{"formula": "Li2O(111)/KZnF3(100) heterostructure", "xc": "ML-r2SCAN+rVV10 with HSE06 band edges", "valence offset (film less substrate) [eV]": 1.96}
{"formula": "YN(100)/NaCl(100) heterostructure", "xc": "ML-r2SCAN+rVV10 with HSE06 band edges", "valence offset (film less substrate) [eV]": 3.88}
{"formula": "RbPrSe2(0001)/MgGeP2(001) heterostructure, fit 2", "xc": "ML-r2SCAN+rVV10 with HSE06 band edges", "remark": "4f levels left out", "valence offset (film less substrate) [eV]": 1.17}
{"formula": "Fm-3m RaF2(111) on Amm2 BaTiO3(100)", "xc": "ML-r2SCAN+rVV10 with HSE06 band edges", "valence offset (film less substrate) [eV]": -2.26}
{"formula": "La2Zr2O7(110)/MgO(100) heterostructure", "xc": "ML-r2SCAN+rVV10 with HSE06 band edges", "valence offset (film less substrate) [eV]": -0.26}
{"formula": "MgCl2(0001)/BaSi2O5(100) heterostructure", "xc": "ML-r2SCAN+rVV10 with HSE06 band edges", "valence offset (film less substrate) [eV]": -2.93}
{"formula": "ZnGeAs2(100)/Sr3P2O8(0001) heterostructure", "xc": "ML-r2SCAN+rVV10 with HSE06 band edges", "valence offset (film less substrate) [eV]": 2.87}
{"formula": "P-31m BaSb2O6(10-11) on Fd-3m La2Zr2O7(110)", "xc": "ML-r2SCAN+rVV10 with HSE06 band edges", "valence offset (film less substrate) [eV]": -0.90}
{"formula": "BaWO4(101)/MgTiO3(0001) heterostructure", "xc": "ML-r2SCAN+rVV10 with HSE06 band edges", "valence offset (film less substrate) [eV]": -0.51}
{"formula": "P21/m HfSe3(101) on F-43m GaAs(110)", "xc": "ML-r2SCAN+rVV10 with HSE06 band edges", "valence offset (film less substrate) [eV]": 0.12}
{"formula": "InSb(110)/MgTi2O5(001) heterostructure", "xc": "ML-r2SCAN+rVV10 with HSE06 band edges", "valence offset (film less substrate) [eV]": 2.97}
{"formula": "CaO(100)/Ag2SrGeS4(001) (I-42m) heterostructure", "xc": "ML-r2SCAN+rVV10 with HSE06 band edges", "valence offset (film less substrate) [eV]": -0.75}
{"formula": "NaHoS2(10-14)/HfSiO4(100) heterostructure", "xc": "ML-r2SCAN+rVV10 with HSE06 band edges", "remark": "4f levels left out", "valence offset (film less substrate) [eV]": 2.83}
{"formula": "NaNO3(0001)/CaF2(111) heterostructure", "xc": "ML-r2SCAN+rVV10 with HSE06 band edges", "valence offset (film less substrate) [eV]": 1.74}
{"formula": "cubic GeTe(110)/PbS(110) heterostructure", "xc": "ML-r2SCAN+rVV10 with HSE06 band edges", "valence offset (film less substrate) [eV]": 0.78}
{"formula": "KTbS2(0001)/rhombohedral Al2O3(0001) heterostructure", "xc": "ML-r2SCAN+rVV10 with HSE06 band edges", "remark": "4f levels left out", "valence offset (film less substrate) [eV]": 2.49}
{"formula": "NaMgF3(001)/BeSe(110) heterostructure", "xc": "ML-r2SCAN+rVV10 with HSE06 band edges", "valence offset (film less substrate) [eV]": -5.86}
{"formula": "I4/mmm Ca4As2O(103) on Pnma Sb2Se3(100)", "xc": "ML-r2SCAN+rVV10 with HSE06 band edges", "valence offset (film less substrate) [eV]": 0.97}
{"formula": "SiO2(001) (P4_12_12)/Ca2ZnN2(001) heterostructure", "xc": "ML-r2SCAN+rVV10 with HSE06 band edges", "valence offset (film less substrate) [eV]": -4.15}
{"formula": "GaP(111)A/BiI3(0001) heterostructure, fit 2", "xc": "ML-r2SCAN+rVV10 with HSE06 band edges", "valence offset (film less substrate) [eV]": 1.56}
{"formula": "Pbcn MgTe2O5(001) on I41/a CaZnF4(001)", "xc": "ML-r2SCAN+rVV10 with HSE06 band edges", "valence offset (film less substrate) [eV]": 4.43}
{"formula": "RuSb2(101)/LaOCl(001) heterostructure", "xc": "ML-r2SCAN+rVV10 with HSE06 band edges", "valence offset (film less substrate) [eV]": 3.47}
{"formula": "K2HgO2(001)/KF(100) heterostructure", "xc": "ML-r2SCAN+rVV10 with HSE06 band edges", "valence offset (film less substrate) [eV]": 3.30}
{"formula": "SrTiO3(100)/YCuO2(11-20) heterostructure", "xc": "ML-r2SCAN+rVV10 with HSE06 band edges", "valence offset (film less substrate) [eV]": -1.23}
{"formula": "P63/mmc Na3As(10-11) on P-4m2 HgCdTe2(100) [zincblende (110)]", "xc": "ML-r2SCAN+rVV10 with HSE06 band edges", "valence offset (film less substrate) [eV]": 0.22}
{"formula": "Fdd2 Ba3P4(110) on P63/mmc Zr2N2S(0001)", "xc": "ML-r2SCAN+rVV10 with HSE06 band edges", "valence offset (film less substrate) [eV]": 0.97}
{"formula": "CdTe(100)/RbLuS2(10-14) heterostructure", "xc": "ML-r2SCAN+rVV10 with HSE06 band edges", "valence offset (film less substrate) [eV]": 1.06}
{"formula": "RbF(100)/CuAlSe2(110) heterostructure", "xc": "ML-r2SCAN+rVV10 with HSE06 band edges", "valence offset (film less substrate) [eV]": -2.49}
{"formula": "Fm-3m RbBr(100) on F-43m BN(100)", "xc": "ML-r2SCAN+rVV10 with HSE06 band edges", "valence offset (film less substrate) [eV]": -1.23}
{"formula": "P2O5(100)/GeF2(011) heterostructure", "xc": "ML-r2SCAN+rVV10 with HSE06 band edges", "valence offset (film less substrate) [eV]": -4.03}
{"formula": "MnF2(110)/Hf2N2S(0001) heterostructure", "xc": "ML-r2SCAN+rVV10 with HSE06 band edges", "valence offset (film less substrate) [eV]": -1.29}
{"formula": "Zr3GeO8(001)/TiO2(101) (I4_1/amd) heterostructure", "xc": "ML-r2SCAN+rVV10 with HSE06 band edges", "valence offset (film less substrate) [eV]": -0.30}